ML PtS2 in contact with ZrN (100) by ML-r2SCAN+rVV10 => unrelaxed work of separation 2.12 J/m²
ML SnS2 in contact with Pt (110) by ML-r2SCAN+rVV10 => unrelaxed work of separation 2.15 J/m²
ML PtTe2 in contact with Cd (10-10) by ML-r2SCAN+rVV10 => unrelaxed work of separation 0.52 J/m²
ML PtTe2 in contact with Pt (100) by ML-r2SCAN+rVV10 => unrelaxed work of separation 2.09 J/m²
ML ZrSe2 in contact with Nb (110) by ML-r2SCAN+rVV10 => unrelaxed work of separation 2.16 J/m²
ML Bi2Se3 in contact with Ti3C2Cl2 by ML-r2SCAN+rVV10 => unrelaxed work of separation 0.23 J/m²
ML MoS2 in contact with VS2 by ML-r2SCAN+rVV10 => unrelaxed work of separation 0.33 J/m²
ML BiOI in contact with As (01-12) by ML-r2SCAN+rVV10 => unrelaxed work of separation 0.27 J/m²
ML MoS2 in contact with Cu (100) by ML-r2SCAN+rVV10 => unrelaxed work of separation 1.12 J/m²
ML GaTe in contact with Ni (100) by ML-r2SCAN+rVV10 => unrelaxed work of separation 1.36 J/m²
ML ZrS2 in contact with Hf (10-10) by ML-r2SCAN+rVV10 => unrelaxed work of separation 3.34 J/m²
ML SnSe in contact with Ir (100) by ML-r2SCAN+rVV10 => unrelaxed work of separation 2.93 J/m²
ML TiS3 in contact with Cu3Au (111) by ML-r2SCAN+rVV10 => unrelaxed work of separation 1.04 J/m²
ML GaS in contact with Re (0001) by ML-r2SCAN+rVV10 => unrelaxed work of separation 1.08 J/m²
ML α-In2Se3 (octahedral In down) in contact with ZrN (100) by ML-r2SCAN+rVV10 => unrelaxed work of separation 2.04 J/m²
monolayer PbI2 on HfSiS by ML-r2SCAN+rVV10 => unrelaxed work of separation 0.23 J/m²
ML phosphorene in contact with Zr (0001) by ML-r2SCAN+rVV10 => unrelaxed work of separation 5.20 J/m²
ML InSe in contact with Sb (0001) by ML-r2SCAN+rVV10 => unrelaxed work of separation 0.23 J/m²
ML SnO in contact with IrTe2 by ML-r2SCAN+rVV10 => unrelaxed work of separation 0.32 J/m²
ML SnO in contact with NiTe2 by ML-r2SCAN+rVV10 => unrelaxed work of separation 0.26 J/m²
ML antimonene in contact with Zr (0001) by ML-r2SCAN+rVV10 => unrelaxed work of separation 2.39 J/m²
ML SnS in contact with CoSi2 (110) by ML-r2SCAN+rVV10 => unrelaxed work of separation 1.46 J/m²
ML SnO in contact with Pd (100) by ML-r2SCAN+rVV10 => unrelaxed work of separation 2.52 J/m²
monolayer InSe on Os(10-10) by ML-r2SCAN+rVV10 => unrelaxed work of separation 3.60 J/m²